Estimates, from a fitted model

Columns: ML-estimated band gap energy [eV]; ML-estimated heat conductivity [W/(m K)]; ML-estimated formation enthalpy per atom [eV/atom]
La2CdSe4 (I-43d): 1.93 1.19 -1.82
KVS₃: 1.28 1.25 -1.08
Cu₁.₈S₀.₉Sn₀.₁: 1.78 0.88 -0.25
AgAl₀.₇Yb₀.₃Te₂: 1.17 0.61 -0.59
Cs2WO3.37Cl2.63: 3.91 0.81 -2.00
TlGdSe₂: 1.61 0.99 -1.51
MgCu₂SnSe₄: 1.18 2.66 -0.62
Al₅In₃O₁₂: 4.81 8.9 -2.85
SmAl4As12: 0.92 1.89 -0.46
PrBiSSeO: 0.55 1.21 -1.80
Cu1.62Ag0.38ZnSnS4: 1.48 2.21 -0.57
Li₀.₃Na₀.₇Bi₃O₅: 2.84 1.11 -1.36
Cs₂SnHgTe₄: 1.11 0.396 -0.68
As2Te2.88Se0.12: 0.68 0.94 -0.06
CsAl₀.₃₄W₁.₆₆O₆: 3.50 1.50 -2.39
Li₁₂Ca₂Zr₅O₁₈: 5.53 2.53 -3.03